Machine-learning estimates for materials that may not exist (not calculations).

ML WSe2 channel with an a-Nb0.9Nd0.1O2.4 dielectric by ML-r2SCAN with hybrid band edges (remark: a learned potential made the glass; this method failed a lab check; 4f levels left out) => electron injection barrier -0.29 eV
amorphous Hf0.8Al0.2O1.16N0.5 on monolayer MoSe2 by ML-r2SCAN with hybrid band edges (remark: a learned potential made the glass; this method failed a lab check) => electron injection barrier 1.57 eV
GaN channel with an a-Si0.8Nd0.2O1.9 dielectric by ML-r2SCAN with hybrid band edges (remark: a learned potential made the glass; this method failed a lab check; 4f levels left out) => electron injection barrier 3.48 eV
amorphous Y0.8Nd0.2O1.6 on 4H-SiC by ML-r2SCAN with hybrid band edges (remark: a learned potential made the glass; this method failed a lab check; 4f levels left out) => electron injection barrier -0.10 eV
Si channel with an a-Zn0.6Ti0.4O1.02N0.25 dielectric by ML-r2SCAN with hybrid band edges (remark: a learned potential made the glass; this method failed a lab check) => electron injection barrier 0.39 eV
GaN channel with an a-La0.9Hf0.1O0.94N0.4 dielectric by ML-r2SCAN with hybrid band edges (remark: a learned potential made the glass; this method failed a lab check) => electron injection barrier 0.73 eV
amorphous MgO on InAlAs2 by ML-r2SCAN with hybrid band edges (remark: a learned potential made the glass; this method failed a lab check) => electron injection barrier 1.30 eV
InGaP2 channel with an a-AlGaO3 dielectric by ML-r2SCAN with hybrid band edges (remark: a learned potential made the glass; this method failed a lab check) => electron injection barrier 0.88 eV
GaN channel with an a-Hf0.8Zn0.2O1.1N0.47 dielectric by ML-r2SCAN with hybrid band edges (remark: a learned potential made the glass; this method failed a lab check) => electron injection barrier 1.05 eV
InGaAs2 channel with an a-B2Ti2O7 dielectric by ML-r2SCAN with hybrid band edges (remark: a learned potential made the glass; this method failed a lab check) => electron injection barrier 1.96 eV
ML MoTe2 channel with an a-Zr0.6Si0.4O2 dielectric by ML-r2SCAN with hybrid band edges (remark: a learned potential made the glass; this method failed a lab check) => electron injection barrier 1.46 eV
amorphous Ga0.8Ti0.2O1.6 on GaN by ML-r2SCAN with hybrid band edges (remark: a learned potential made the glass; this method failed a lab check) => electron injection barrier 0.94 eV
4H-SiC channel with an a-Nd0.9Hf0.1O1.13N0.28 dielectric by ML-r2SCAN with hybrid band edges (remark: a learned potential made the glass; this method failed a lab check; 4f levels left out) => electron injection barrier -0.22 eV
InGaAs2 channel with an a-Ga0.6Pr0.4O0.91N0.39 dielectric by ML-r2SCAN with hybrid band edges (remark: a learned potential made the glass; this method failed a lab check; 4f levels left out) => electron injection barrier 1.64 eV
GaP channel with an a-Al0.7Y0.3O1.09N0.27 dielectric by ML-r2SCAN with hybrid band edges (remark: a learned potential made the glass; this method failed a lab check) => electron injection barrier 1.37 eV
amorphous Nb0.8Nd0.2O2.3 on 4H-SiC by ML-r2SCAN with hybrid band edges (remark: a learned potential made the glass; this method failed a lab check; 4f levels left out) => electron injection barrier -0.18 eV
4H-SiC channel with an a-P2Zr2O9 dielectric by ML-r2SCAN with hybrid band edges (remark: a learned potential made the glass; this method failed a lab check) => electron injection barrier 2.02 eV
amorphous Ge0.8Al0.2O1.63N0.18 on 4H-SiC by ML-r2SCAN with hybrid band edges (remark: a learned potential made the glass; this method failed a lab check) => electron injection barrier -0.06 eV
ML MoS2 channel with an a-Al0.8Ti0.2O1.6 dielectric by ML-r2SCAN with hybrid band edges (remark: a learned potential made the glass; this method failed a lab check) => electron injection barrier 1.66 eV
ML MoTe2 channel with an a-Si0.8Be0.2O1.8 dielectric by ML-r2SCAN with hybrid band edges (remark: a learned potential made the glass; this method failed a lab check) => electron injection barrier 2.44 eV
amorphous Ge0.5Nb0.5O1.93N0.21 on Ge by ML-r2SCAN with hybrid band edges (remark: a learned potential made the glass; this method failed a lab check) => electron injection barrier 1.31 eV
Ga2AsP channel with an a-Ta0.7Zr0.3O2.35 dielectric by ML-r2SCAN with hybrid band edges (remark: a learned potential made the glass; this method failed a lab check) => electron injection barrier 0.86 eV
Si channel with an a-Si2Ta2O9 dielectric by ML-r2SCAN with hybrid band edges (remark: a learned potential made the glass; this method failed a lab check) => electron injection barrier 1.03 eV
InAlAs2 channel with an a-Al0.6Pr0.4O1.5 dielectric by ML-r2SCAN with hybrid band edges (remark: a learned potential made the glass; this method failed a lab check; 4f levels left out) => electron injection barrier 1.96 eV